Machine-learning estimates, not calculations

CoAl(110) in contact with β-gallia-structured Al₂O₃(100) by estimated r2SCAN+rVV10 (remark: this method failed a lab check: a work of adhesion's change between two substrates) -> interfacial work of separation 0.5 J m⁻²
trigonal PtSe₂(0001) on top of hexagonal Pt₂Si₃(0001) by estimated r2SCAN+rVV10 -> interfacial work of separation 1.31 J m⁻²
tetragonal BaNb₄O₆(001) on top of stannite Cu₂CdGeTe₄(110) by estimated r2SCAN+rVV10 (remark: this method failed a lab check: work of separation) -> interfacial work of separation 0.74 J m⁻²
F-43m VFeSb(110) on F-43m CuI(110) by estimated r2SCAN+rVV10 -> interfacial work of separation 1.58 J m⁻²
hexagonal Hf(0001) on top of hexagonal Ti(101̄1) by estimated r2SCAN+rVV10 -> interfacial work of separation 4.08 J m⁻²
monoclinic Zn₂V₂O₇(110) on top of tetragonal Bi₂O₂Se(101) by estimated r2SCAN+rVV10 -> interfacial work of separation 0.44 J m⁻²
cubic ZrRu(110) on top of monoclinic HfS₃(001) by estimated r2SCAN+rVV10 (remark: this method failed a lab check: work of separation) -> interfacial work of separation 2.1 J m⁻²
cubic InP(110) on top of tetragonal K₂MgH₄(001) by estimated r2SCAN+rVV10 -> interfacial work of separation 0.43 J m⁻²